Estimates for ideal, clean interfaces

| crystal | functional | remark | result |
|---|---|---|---|
| rhombohedral NaInSe₂(011̄2) grown on trigonal SrMg₂Sb₂(0001) | ML-r2SCAN+rVV10 | - | interface separation energy 0.45 J m-2 |
| orthorhombic Bi₂Al₄O₉(001) grown on orthorhombic CaTiO₃(100) | ML-r2SCAN+rVV10 | - | interface separation energy 0.38 J m-2 |
| hexagonal BaNiO₃(101̄0) grown on trigonal GaPO₄(101̄0) | ML-r2SCAN+rVV10 | - | interface separation energy 0.48 J m-2 |
| Pb(111)/B-terminated ReB₂(0001) (rhenium diboride structure) interface | ML-r2SCAN+rVV10 | this method has passed no lab check, and failed one on pairs that react | work of interfacial separation per unit area 1.01 J m-2 |